Machine-learning estimates, not calculations

Calculations on D0a TaNi3 (010) on rhombohedral RbSmSe2 (10-14) with estimated r2SCAN+rVV10 (remark: this method failed a lab check: work of separation) yield a work of separation of 2.02 J/m^2.
Calculations on tetragonal NbPd3 (001) on cubic MgAl2O4 (100) with estimated r2SCAN+rVV10 (remark: this method failed a lab check: work of separation) yield a work of separation of 3.21 J/m^2.
With estimated r2SCAN+rVV10, we obtain for C40 NbGe2 (0001) on trigonal SrMg2As2 (0001) (remark: this method failed a lab check: work of separation) a work of separation of 1.22 J/m^2.
Calculations on cubic K2SnCl6 (110) on cubic Mg2Sn (110) with estimated r2SCAN+rVV10 yield a work of separation of 1.12 J/m^2.
With estimated r2SCAN+rVV10, we obtain for Pm-3m SrMg(110) on R3m InGaZnO4(11-20) (remark: this method failed a lab check: work of separation) a work of separation of 2.31 J/m^2.
With estimated r2SCAN+rVV10, we obtain for R-3m NaYS2(0001) on I4/mcm AgAuF4(112) a work of separation of 0.74 J/m^2.
Calculations on P63/mmc Nb2GaC(0001) on Pnnm InS(010) with estimated r2SCAN+rVV10 (remark: this method failed a lab check: work of separation) yield a work of separation of 3.76 J/m^2.
With estimated r2SCAN+rVV10, we obtain for fcc Ag (111) on monoclinic LuNbO4 (110) (remark: this method failed a lab check: work of separation) a work of separation of 0.78 J/m^2.